Estimates, from a fitted model

Columns: ML-estimated compression modulus [GPa]; ML-estimated room-temperature thermal conductivity [W/(cm K)]
NdMnAsO0.9F0.1: 75, 0.0420
Co4Sb2O9: 169, 0.055
RuIn2.88Ir0.12: 94, 0.0259
BaCo2Ge9: 84, 0.104
DyAlMn4: 97, 0.057
La0.01Ce0.99N: 145, 0.128
K2O0.1Te0.9: 16.1, 0.0165
Pd3C: 177, 0.189
CoVO4: 85, 0.058
Be4Si2O7(ORb)2: 80, 0.0349
Ru0.96Au0.04: 310, 0.78
Ba0.9Sr2.1N0.94O0.04Bi: 42.3, 0.0110
O0.05W0.95: 321, 0.470
TlVPbO4: 30.7, 0.0109
YAu12: 146, 0.62
ZnFe2S4: 75, 0.0475
Yb2Hf2O7: 187, 0.0267
Al0.8Co6.32W0.352Fe0.528 (space group Pm-3m): 189, 0.209
Ta0.36BW0.64: 334, 0.420
K0.54Ca0.46Mg0.8Ti0.2Ge2O6: 92, 0.0251
InH6N3: 28.9, 0.0457
Ho1.2Ni2Sn1.8: 104, 0.191
Fe4Zr7: 108, 0.106
CsLi(NH2)2: 18.7, 0.0147